Approximate values from a learned model for possibly hypothetical materials:

With ML-r2SCAN+U and HSE06, we obtain for BiLi$_6$CsO$_6$ (space group R$\bar{3}$m) a static dielectric constant κ of 9.6.

Calculations on MnSeAs4O12 (space group C2/c) with ML-r2SCAN+U and HSE06 yield a static dielectric constant κ of 8.5.

With ML-r2SCAN and r2SCAN+rVV10, we obtain for Hg$_3$Cd$_3$Se$_4$S$_2$ (space group I4/m) a static dielectric constant κ of 16.2.

With ML-r2SCAN and r2SCAN+rVV10, we obtain for CuLa$_3$GeSe$_7$ (space group I$\bar{4}$m2) a static dielectric constant κ of 16.1.

With ML-DFT-r2SCAN, we obtain for Be$_4$Si$_2$O$_9$H$_2$ (space group Cmc2$_1$) a static dielectric constant κ of 5.37.

Calculations on MoYbO$_4$Br (space group Fmmm) with ML-r2SCAN and HSE06 yield a static dielectric constant κ of 10.6.

With ML-DFT-r2SCAN, we obtain for SnGaF$_5$ (space group Ccc2) a static dielectric constant κ of 15.1.

Calculations on Sn2GeS3 (space group Cmc21) with ML-DFT-r2SCAN yield a static dielectric constant κ of 23.2.

Calculations on K$_2$CI$_6$O$_{18}$ (space group R$\bar{3}$) with ML-DFT-r2SCAN yield a static dielectric constant κ of 16.7.

Calculations on Li2GePbSe2S2 (space group Cm) with ML-r2SCAN and r2SCAN+rVV10 yield a static dielectric constant κ of 28.3.

With ML-r2SCANh, we obtain for GaAlP2 (space group P3m1) a static dielectric constant κ of 10.0.

Calculations on SnZnP$_2$ (space group P$\bar{4}$m2) with ML-DFT-r2SCAN yield a static dielectric constant κ of 12.9.

Calculations on Sr$_4$As$_2$Se (space group Fd$\bar{3}$m) with ML-r2SCAN+rVV10 and HSE06 yield a static dielectric constant κ of 8.8.

With ML-DFT-r2SCAN, we obtain for NaHoO2 (space group P21/c) a static dielectric constant κ of 12.0.

Calculations on ZnCeCsS$_3$ (space group Cmcm) with ML-DFT-r2SCAN yield a static dielectric constant κ of 10.6.

Calculations on MnNi$_2$Ge$_2$O$_7$ (space group P$\bar{4}$2$_1$m) with ML-r2SCAN+U and HSE06 yield a static dielectric constant κ of 8.2.

Calculations on KN$_3$H$_8$ (space group C222$_1$) with ML-DFT-r2SCAN yield a static dielectric constant κ of 6.27.

Calculations on MgAgLaTe$_3$ (space group P2$_1$/m) with ML-r2SCAN and r2SCAN+rVV10 yield a static dielectric constant κ of 18.1.

With ML-DFT-r2SCAN, we obtain for HgTlLiF$_6$ (space group P$\bar{3}$1c) a static dielectric constant κ of 10.0.

Calculations on TbO$_2$H$_2$Cl (space group P2$_1$/m) with ML-DFT-r2SCAN yield a static dielectric constant κ of 9.5.

With ML-r2SCAN+D4, we obtain for LiBiI4 (space group P2/m) a static dielectric constant κ of 15.2.

With ML-DFT-r2SCAN, we obtain for K$_2$Te$_2$O$_5$ (space group C2/c) a static dielectric constant κ of 10.7.

Calculations on ThSrRb$_2$O$_4$ (space group P2/m) with ML-r2SCANh yield a static dielectric constant κ of 15.3.

With ML-DFT-r2SCAN, we obtain for InCa$_2$AsO$_6$ (space group P2$_1$/c) a static dielectric constant κ of 16.4.